Estimates, from a fitted model

# ML-estimated lattice thermal conductivity [W m⁻¹ K⁻¹]
Ta<sub>0.48</sub>Nb<sub>0.32</sub>CoSb | 3.24
TaZnSn | 3.11
GeBi<sub>2</sub>Se<sub>4</sub> | 0.57
Cu<sub>0.49</sub>Ag<sub>0.51</sub>InTe<sub>2</sub> [#122] | 2.00
Cu<sub>0.39</sub>Ag<sub>0.61</sub>InTe<sub>2</sub> | 1.77
Mg3Sn2Te4Se | 0.84
Sc<sub>2</sub>MnIn | 8.1
In<sub>0.816</sub>Ti<sub>0.204</sub>S<sub>2</sub> | 1.65
Nb<sub>0.94</sub>Ag<sub>0.06</sub>GaTe<sub>2</sub> | 1.91
YbCrS<sub>3</sub> | 2.77
Tb<sub>0.82</sub>La<sub>0.18</sub>RhIn<sub>5</sub> | 2.59
Zn0.76Mn0.24P2 | 6.9
Bi6PdN | 0.66
HoGaGe | 4.28
HfAl0.66Rh1.34 | 7.1
BiTe<sub>0.129</sub>O<sub>0.301</sub>S<sub>0.56</sub>Se<sub>0.01</sub> [#164] | 0.457